# Output of a DFT surrogate for known or invented materials

ML-r2SCAN meta-GGA gives CdHfPd4Al2 (space group #187) a reflectance (650 nm) of 47 %.

ML-r2SCAN meta-GGA gives CuCr4S8 (space group #160) a hydrostatic bulk modulus of 66 GPa.

ML-r2SCAN meta-GGA predicts that Li2AgPaS4 (space group P2/m) has a predicted least direct gap of 0.8 eV.

ML-r2SCAN+rVV10 predicts that Lu(IO3)3 (space group #148) has a Debye temperature of the mean phonon frequency of 663 K.